Output of a DFT surrogate for materials that may not exist (not calculations).

[ML-r2SCAN meta-GGA] tetragonal BaSr2Ca3 (P4/mmm, tetragonal): plasma frequency = 2.47 eV
[ML-r2SCAN meta-GGA] orthorhombic NbPd12In3 (Pmn21, orthorhombic): plasma frequency = 2.88 eV
[ML-r2SCAN meta-GGA] orthorhombic LaGe2 (Pnnm, orthorhombic): plasma energy in r2SCAN = 3.92 eV
[ML-r2SCAN meta-GGA] rhombohedral Ge2Sb2Te3 (R-3m, rhombohedral): plasma frequency = 5.01 eV
[ML-r2SCAN meta-GGA] YAl6 (P4/nbm): plasma frequency = 4.42 eV
[ML-r2SCAN meta-GGA] CaYZn (Pnma): plasma frequency = 2.15 eV
[ML-r2SCAN meta-GGA] monoclinic Ca3Cu2In4 (C2/m, monoclinic): plasma frequency = 3.79 eV
[ML-r2SCAN meta-GGA] monoclinic Hf2Zr2ZnSb7 (Cm, monoclinic): plasma frequency = 3.08 eV
[ML-r2SCAN meta-GGA] tetragonal LaY6Au (P4/mmm, tetragonal): plasma frequency = 2.08 eV
[ML-r2SCAN meta-GGA] tetragonal Sc5RhPt2 (I4mm, tetragonal): plasma frequency = 2.54 eV
[ML-r2SCAN meta-GGA] MoNi5Zn4 (P4/mmm): plasma frequency = 5.02 eV
[ML-r2SCAN meta-GGA] triclinic Sc8Bi3P3S2 (P1, triclinic): plasma frequency = 2.40 eV
[ML-r2SCAN meta-GGA] triclinic Sc6As5F (P-1, triclinic): plasma frequency = 3.33 eV
[ML-r2SCAN+rVV10] orthorhombic In4SeS2 (Cmcm, orthorhombic): plasma frequency = 1.52 eV
[ML-r2SCAN meta-GGA] orthorhombic LaPd2 (Imma, orthorhombic): plasma frequency = 3.20 eV
[ML-r2SCAN meta-GGA] LaPdAgZn (F-43m): plasma frequency = 5.01 eV